SrTa2Si4O14 [Aem2] / ML-hybrid DFT (HSE06) (remark: without LO-TO splitting) / top optical phonon: 1190 cm⁻¹
Bi$_{4}$ZnO$_{9}$ [P2/c] / ML-DFT (r2SCAN) (remark: without LO-TO splitting) / top optical phonon: 643 cm⁻¹
K$_{4}$Ba$_{8}$SbAs$_{3}$O$_{4}$ [C2] / ML-hybrid DFT (HSE06) / energy of formation: -1.57 eV per atom
Ag$_{2}$CdSiTe$_{3}$S [Cm], Te vacancy (V$_{\mathrm{Te}}$) / ML-DD-RSH-CAM (remark: further charges may be stable) / transition level above valence band (0/-1): 1.05 eV
BaZr gate electrode on amorphous ZrO$_{2}$ / ML-DFT (r2SCAN) (remark: a learned potential made the glass; this method failed a lab check) / effective work function: 3.56 eV
melt-quenched amorphous (TeO$_{2}$)$_{0.57}$(SiO$_{2}$)$_{0.43}$ / ML-r2SCAN+rVV10 (remark: a learned potential made the glass) / Young's modulus: 51.9 GPa
Sb$_{2}$Rh$_{2}$Ge [C2/c] / ML-DFT (r2SCAN) / shear modulus: 53 GPa
KBO$_{3}$ [Pmma] / ML-r2SCAN+U+rVV10 / shear modulus: 16.2 GPa
La$_{3}$Ga$_{18}$SiPd$_{8}$ [Pnma], (110) surface / ML-DFT (r2SCAN) / work function: 3.99 eV
Ag$_{2}$As$_{2}$Se$_{3}$S [P-1] / ML-DFT (r2SCAN) / energy of formation: -0.15 eV per atom
La5Si3 on c-BN(110) / ML-DFT (r2SCAN) / interface energy: 2.74 J/m²
melt-quenched amorphous Ga$_{15}$Si$_{26}$As$_{14}$Te$_{17}$S$_{28}$ / ML-hybrid DFT (HSE06) (remark: a learned potential made the glass) / predicted gap without tail states: 2.09 eV
Ge$_{2}$CoSc [I4/mmm], (101) surface / ML-DFT (r2SCAN) / work function: 4.07 eV
Sr$_{7}$Zn$_{9}$In$_{10}$Ni$_{2}$Pt$_{2}$ [P1] / ML-DFT (r2SCAN) / plasma frequency: 3.36 eV
Mg$_{2}$ZrO$_{4}$ [P4$_{3}$22] / ML-DFT (r2SCAN) / predicted band gap: 5.11 eV
AgZn(SeO$_{4}$)$_{2}$ [C2/m], (110) surface / ML-DFT (r2SCAN) / surface energy: 0.37 J/m²
P63mc AlN(0001)A on P212121 K2Te5(001) / ML-r2SCAN+rVV10 with HSE06 band edges / valence offset (film less substrate): -2.41 eV
Tm$_{3}$Mg$_{3}$Sc$_{12}$ZnIr$_{15}$ [P4/mmm] / ML-DFT (r2SCAN) / shear modulus: 75 GPa
ordered Zr$_{0.25}$Ti$_{0.75}$O$_{2}$ [C222], (010) surface / ML-r2SCAN+rVV10 / surface energy: 1.11 J/m²
melt-quenched amorphous 40Ta$_{2}$O$_{5}$·20Bi$_{2}$O$_{3}$·40SiO$_{2}$ / ML-r2SCAN+rVV10 (remark: a learned potential made the glass) / formation energy: -2.69 eV/atom
rhombohedral MgCN$_{2}$(01-12) on a tetragonal BaO$_{2}$(110) substrate / ML-r2SCAN+rVV10 with HSE06 band edges / valence offset (film less substrate): -0.23 eV
LiMn3Sb2 [P4/nmm] / ML-DFT (r2SCAN) / bulk modulus: 41.5 GPa
melt-quenched amorphous Y$_{0.42}$Si$_{0.4}$Ba$_{0.18}$O$_{0.412}$N$_{0.799}$ / ML-r2SCAN+rVV10 (remark: a learned potential made the glass) / density: 4.55 g/cm³
GaSb$_{0.75}$As$_{0.25}$/Al$_{0.8125}$In$_{0.1875}$Sb interface (substrate: GaSb(001)) / ML-HSE06 with spin–orbit coupling (remark: this method failed a lab check) / hole barrier from the first layer into the second: 0.25 eV